# Surrogate-model predictions for known or invented materials (not simulated directly)

[ML-r²SCAN+rVV10] Mg3Bi2 (P-3m1), (0001) surface: E_surf = 0.48 J m⁻²
[ML-DFT-r2SCAN] ScVO4 (P2/c), (010) surface: E_surf = 0.66 J m⁻²